Estimates from a network trained on simulations for known or invented materials:

When tetragonal NaEuCu2F8 (#97) is calculated with ML-r2SCAN meta-GGA, the formation energy is -2.78 eV/atom. We ran ML-r2SCAN with HSE06 band edges on SiGe(110) with a V3Si overlayer (remark: this method failed a lab check) and found that its electron barrier is 0.60 eV. When monoclinic NaLiLaTlF8 (#10) is calculated with ML-r2SCAN meta-GGA, the electron effective mass is 1.10 m_e. When cubic Li2S(111)/hexagonal AlN(11-20) is calculated with ML-r2SCAN+rVV10 (remark: this method failed a lab check), the work of separation is 0.89 J/m². When a (11-1)-oriented surface of pyroxene SrMnGe2O6 is calculated with ML-r2SCAN meta-GGA, the ionization potential is 4.41 eV. When a dilute Al solute in nickel is calculated with ML-r2SCAN meta-GGA, the heat of solution from its element is -1.50 eV. We ran ML-r2SCAN with HSE06 band edges on a H interstitial (H_i) in monoclinic RuPS (#14) (remark: further charges may be stable) and found that its transition level above valence band (0/-1) is 1.03 eV. We ran ML-r2SCAN meta-GGA on amorphous La37Zr33Mg22Hf8 oxynitride with 42% N (remark: a learned potential made the glass) and found that its static dielectric constant is 24.6.